Surrogate-model predictions

Crystal; Space group; System; Functional; Result
θ-alumina; C2/m; complex of phosphorus replacing oxygen and titanium replacing aluminum (PO–TiAl); surrogate HSE06; binding energy (energy cost of separating the pair) for P_O³⁺ + Ti_Al⁺ → (P_O-Ti_Al)⁴⁺ -1.13 eV
SiC (silicon carbide); F-43m; diffusion of interstitial tin, 3C, charge state 0; ML-estimated r2SCAN; migration barrier 2.25 eV